- triclinic As3 Mn1 O24 P6 Te2 [P1]: ML-r²SCAN+U shifted to the HSE06 gap onset of direct absorption at 10 per μm 3.88 eV
- orthorhombic Al1 I4 Zn1 [Pna21]: ML-DFT-HSE06 estimated least direct gap 3.64 eV
- monoclinic Ca1 Ir1 La3 [P21]: ML-DFT-r2SCAN Debye temperature 149 K
- Mg8Ti6V3Bi2Au5 [Cmmm]: ML-DFT-r2SCAN elastic constant (C66) 43.5 GPa